As2Au3K3 [R-3m] / ML-HSE / estimated band gap 1.52 eV
Zr6CBr12 [R-3] / ML-HSE / estimated band gap 0.72 eV
AsCuKS3 [P213] / ML-DD-r2SCANH with spin-orbit coupling / estimated band gap 3.15 eV
Ge2N3P3Pt2 [I4/mmm] / ML-HSE / estimated band gap 0.00 eV